A fitted model's guesses for real and hypothetical materials (not simulated directly):

We ran ML-r2SCAN meta-GGA on Pt₃ScB₂(201̄) (#12) and found that its electron work function is 4.52 eV.
When Ba3Sr28La3Mg14 (I4/mmm) is calculated with ML-r2SCAN meta-GGA, the compression modulus is 16.2 GPa.
When In0.5Ga0.5As0.5Sb0.5/Al0.8125Ga0.1875Sb on InP(110) is calculated with ML-HSE06 + SOC (remark: this method failed a lab check), the valence-band offset (In₀.₅Ga₀.₅As₀.₅Sb₀.₅ minus Al₀.₈₁₂₅Ga₀.₁₈₇₅Sb) is 0.02 eV.
We ran ML-r2SCAN meta-GGA on Sc₃BO₆ (#62) and found that its clamped-ion permittivity ε∞ computed with the r2SCAN functional is 4.06.
When amorphous Si₀.₅₁La₀.₂₉Y₀.₂O₁.₂₁₂N₀.₃₆₂ is calculated with ML-HSE06 hybrid DFT (remark: a learned potential made the glass), the predicted bandgap with tail states is 4.44 eV.
We ran ML-HSE06 hybrid DFT on BiGa₄La₃Ba₈Te₂₀ (#36) and found that its predicted band gap is 1.43 eV.
We ran ML-HSE06 + SOC on the GaN/Mg₀.₃₇₅Cd₀.₀₆₂₅Zn₀.₅₆₂₅O heterojunction, strained to GaN (0001) (remark: this method failed a lab check) and found that its valence-band offset (GaN minus Mg₀.₃₇₅Cd₀.₀₆₂₅Zn₀.₅₆₂₅O) is 0.24 eV.
When HfUBaS₆ (#163) (absolute temperature 300 K) is calculated with ML-r²SCAN+rVV10, the lattice thermal conductivity κ_pure of isotopically pure material is 1.87 W m⁻¹ K⁻¹.